At the ML-HSE06 with spin-orbit coupling where it matters, over all directions level, Al₂Bi₃Sb₃O₁₂ (Cmc2₁, No. 36) shows an average electron effective mass of 0.8 m_e.